Estimates for ideal, clean interfaces

{"formula": "I4/mmm MoSi₂ (101)/P4mm BaTiO₃ (100) interface", "xc": "ML-predicted r2SCAN+rVV10", "remark": "this method failed a lab check: work of separation", "work of separation [J m-2]": 1.9}
{"formula": "Pmc21 ScAlN2(110) [wurtzite (10-10)] on R-3m RbNdS2(10-11)", "xc": "ML-predicted r2SCAN+rVV10", "work of separation [J m-2]": 0.8}
{"formula": "P6₃/mmc RhTe (10-11)/Pm-3m NbIr₃ (110) interface", "xc": "ML-predicted r2SCAN+rVV10", "work of separation [J m-2]": 3.7}
{"formula": "CoAl (110) on an In₂O₃ (11−20) (corundum structure) substrate", "xc": "ML-predicted r2SCAN+rVV10", "remark": "this method failed a lab check: a work of adhesion's change between two substrates", "work of separation [J m-2]": 2.2}